{"compound": "amorphous Ge14Te53Se33", "method": "ML-r²SCAN+D3", "remark": "a learned potential made the glass", "ΔE_f [eV/atom]": 0.01}
{"compound": "amorphous Al47Sr20Si19Ta14 oxide", "method": "ML-r²SCAN", "remark": "a learned potential made the glass", "ΔE_f [eV/atom]": -3.14}
{"compound": "amorphous Te-Si-As-Sb-Se (25 at.% Si, 15 at.% As, 8 at.% Sb and 3 at.% Se, balance Te)", "method": "ML-r²SCAN+D3", "remark": "a learned potential made the glass", "ΔE_f [eV/atom]": 0.03}
{"compound": "amorphous Te-Ge-Sb-Se (35 at.% Ge, 5 at.% Sb and 5 at.% Se, balance Te)", "method": "ML-r²SCAN+D3", "remark": "a learned potential made the glass", "ΔE_f [eV/atom]": 0.03}
{"compound": "amorphous strontium yttrium silicon titanium oxide (Y/(Sr+Y+Si+Ti) = 0.29, Si/(Sr+Y+Si+Ti) = 0.27, Ti/(Sr+Y+Si+Ti) = 0.11)", "method": "ML-r²SCAN", "remark": "a learned potential made the glass", "ΔE_f [eV/atom]": -3.37}
{"compound": "amorphous As-Se-Ga (45 at.% Se and 5 at.% Ga, balance As)", "method": "ML-r²SCAN+D3", "remark": "a learned potential made the glass", "ΔE_f [eV/atom]": -0.05}
{"compound": "amorphous SiSrON (28.6 at.% Si, 8.5 at.% Sr, 57.2 at.% O and 5.7 at.% N)", "method": "ML-r²SCAN", "remark": "a learned potential made the glass", "ΔE_f [eV/atom]": -2.82}
{"compound": "amorphous SiYLaON (25.5 at.% Si, 7.9 at.% Y, 5.9 at.% La, 38.9 at.% O and 21.9 at.% N)", "method": "ML-r²SCAN", "remark": "a learned potential made the glass", "ΔE_f [eV/atom]": -2.51}
{"compound": "amorphous SiHfON (22.9 at.% Si, 12.9 at.% Hf, 49.4 at.% O and 14.8 at.% N)", "method": "ML-r²SCAN", "remark": "a learned potential made the glass", "ΔE_f [eV/atom]": -2.52}
{"compound": "amorphous aluminum silicon titanium oxide (Si/(Al+Si+Ti) = 0.23, Ti/(Al+Si+Ti) = 0.03)", "method": "ML-r²SCAN", "remark": "a learned potential made the glass", "ΔE_f [eV/atom]": -3.07}
{"compound": "amorphous SiTiMgON (30.9 at.% Si, 5 at.% Ti, 2.3 at.% Mg, 37.7 at.% O and 24.1 at.% N)", "method": "ML-r²SCAN", "remark": "a learned potential made the glass", "ΔE_f [eV/atom]": -2.13}
{"compound": "amorphous silicon strontium oxide (Si0.87Sr0.13O1.87)", "method": "ML-r²SCAN", "remark": "a learned potential made the glass", "ΔE_f [eV/atom]": -2.97}
{"compound": "amorphous As30Sb11S51Se8", "method": "ML-r²SCAN+D3", "remark": "a learned potential made the glass", "ΔE_f [eV/atom]": -0.09}
{"compound": "amorphous GeTaLaON (25.7 at.% Ge, 7.3 at.% Ta, 1.7 at.% La, 50.9 at.% O and 14.3 at.% N)", "method": "ML-r²SCAN", "remark": "a learned potential made the glass", "ΔE_f [eV/atom]": -1.97}
{"compound": "amorphous S66Mg34 oxynitride with 37% N", "method": "ML-r²SCAN", "remark": "a learned potential made the glass", "ΔE_f [eV/atom]": -1.78}
{"compound": "amorphous Si61Sr30Ti9 oxynitride with 33% N", "method": "ML-r²SCAN", "remark": "a learned potential made the glass", "ΔE_f [eV/atom]": -2.43}